Surrogate-model predictions for possibly hypothetical materials (not simulated directly).

We ran ML-r2SCAN+rVV10 on Sr5Zr4NbN10 [P4/n, #85] and found that its bulk modulus is 123 GPa.